Rough figures, taken from calculations and perturbed at random.

The value we adopt for the approximate r2SCAN+rVV10 with HSE06 band edges CBO (SrSiO3 relative to NaYS2) of NaYS2(10-11) covered by SrSiO3(11-1) is about 0.9 eV.
Note on Si2N2O(110) covered by HfS2(0001): CBO (HfS2 relative to Si2N2O) with approximate r2SCAN+rVV10 with HSE06 band edges is about -4.91 eV.
Note on P-3m1 SrMg2As2(0001) on R3m MoS2(0001): CBO (SrMg2As2 relative to MoS2) with approximate r2SCAN+rVV10 with HSE06 band edges is 1.56 eV.
We report the approximate r2SCAN+rVV10 with HSE06 band edges CBO (AgIn5Se8 relative to ZnRh2O4) for P-42m AgIn5Se8(001) on Fd-3m ZnRh2O4(100) as about -1.3 eV.
Turning to Sr3P4(010) covered by Cu3TaS4(110), the approximate r2SCAN+rVV10 with HSE06 band edges CBO (Cu3TaS4 relative to Sr3P4) amounts to about -0.08 eV.
The approximate r2SCAN+rVV10 with HSE06 band edges CBO (Cu2CdSnTe4 relative to PbSe) for PbSe(100) covered by Cu2CdSnTe4(001) is about 0.61 eV.
System: P4/nmm BiOBr(001) on P42/mnm MgF2(110); functional: approximate r2SCAN+rVV10 with HSE06 band edges; CBO (BiOBr relative to MgF2): -3.75 eV.
For a system consisting of SrMg2N2(0001) covered by Ca5P3O12F(0001), the approximate r2SCAN+rVV10 with HSE06 band edges CBO (Ca5P3O12F relative to SrMg2N2) is 0.17 eV.
The entry for SiO2(100) [P41212] covered by Si2CN4(100) records the approximate r2SCAN+rVV10 with HSE06 band edges CBO (Si2CN4 relative to SiO2) as 0.10 eV.
According to approximate r2SCAN+rVV10 with HSE06 band edges, the CBO (Er2O2Se relative to Sc2Se3) for Sc2Se3(001) covered by Er2O2Se(0001) (remark: 4f levels left out) equals 2.0 eV.
Next is CaGeN2(001) covered by InGaP2(001) [zincblende (100)], where approximate r2SCAN+rVV10 with HSE06 band edges puts the CBO (InGaP2 relative to CaGeN2) at -1.38 eV.
The entry for YOF(0001) covered by SiS2(100) records the approximate r2SCAN+rVV10 with HSE06 band edges CBO (SiS2 relative to YOF) as -2.25 eV.
The table lists the approximate r2SCAN+rVV10 with HSE06 band edges CBO (SiC relative to MoTe2) for hexagonal MoTe2(0001) covered by 6H SiC(0001)B as 1.5 eV.
For P63mc MgTe(10-10) on F-43m BP(110), the CBO (MgTe relative to BP) at the approximate r2SCAN+rVV10 with HSE06 band edges level of theory is about 1.0 eV.
For reference, the approximate r2SCAN+rVV10 with HSE06 band edges CBO (BiO2 relative to Rb2S3) for Rb2S3(010) covered by BiO2(100) is about -1.70 eV.
In the case of F-43m CdS(110) on Fm-3m Xe(110), the CBO (CdS relative to Xe) from approximate r2SCAN+rVV10 with HSE06 band edges is about -3.0 eV.
